| compound | space group | method | ρ_0λ along the best axis [×10⁻¹⁶ Ω m²] |
|---|---|---|---|
| Zr5Co6Ga | Immm, no. 71 | ML-DFT-r2SCAN | 21 |